Machine-learning estimates, not calculations

estimated r2SCAN predicts that the interstitial Be atom [0] in Si3N4 (space group P63/m) (β-phase) has a long-range migration barrier of 0.58 eV.
ML-HSE06 gives a Sn atom occupying an In site beside Nb at an In site in ZB InP a binding energy for all-neutral constituents of 0.04 eV.
surrogate HSE06 gives Ta in place of one Zr atom beside Nb on the Zr site in monoclinic ZrO2 (remark: shallow levels aren't counted) a location of ε(0/-1) above the valence band edge of 4.74 eV.
surrogate HSE06 gives the Al_Si-Cl_Si pair in 4H-SiC (space group P63mc) a binding energy (positive if they attract) (Al_Si(-1) + Cl_Si(+2) → Al_Si–Cl_Si(+1)) of 1.05 eV.
ML-HSE06 predicts that C on the O sublattice and an extra Be atom between lattice sites on neighbouring sites in β-Ga2O3 has a binding energy for all-neutral constituents of 3.52 eV.
ML-HSE06 predicts that a N atom occupying an O site next to a Ni interstitial in m-HfO2 has a binding energy (positive if they attract) (N_O(-1) + Ni_i(-2) → N_O–Ni_i(-3)) of -0.04 eV.
surrogate HSE06 gives the +1 state of B_int in bixbyite Y2O3 an energy barrier for diffusion (excluding formation) of 1.76 eV.
ML-HSE06 gives the nearest-neighbour configuration of a single Zr atom replacing Hf and Sc on the Hf sublattice in HfZrO4 (space group Pc) (an ordered alloy) a binding energy in the neutral charge state of 0.03 eV.
ML-predicted HSE06 predicts that Fe on Si's site next to interstitial F in α-quartz SiO2 (remark: shallow levels aren't counted) has a transition level above valence band (+1/0) of 0.36 eV.
ML-estimated HSE06 gives an extra, interstitial Cu atom beside substitutional Al on the Ga sublattice in wurtzite GaN (remark: shallow levels aren't counted) a +2/+1 thermodynamic level (from VBM) of 0.58 eV.
ML-estimated HSE06 predicts that Zr on the Zn site next to interstitial Zn in B4 ZnO has a charge-neutral pair binding energy of -0.63 eV.
ML-estimated HSE06 gives interstitial Cu next to interstitial N in Si-I (remark: shallow levels aren't counted) a ε(+2/+1) − E_V of 0.01 eV.
estimated HSE06 predicts that the Cu_Al-In_Al pair in α-Al2O3 (remark: shallow levels aren't counted) has a +2/+1 thermodynamic level (from VBM) of 0.13 eV.